{"compound": "R-3c Cr2O3(01-12) on a Cm B4C(010) substrate", "method": "ML-r2SCAN+rVV10", "interface dipole [eV]": -0.7}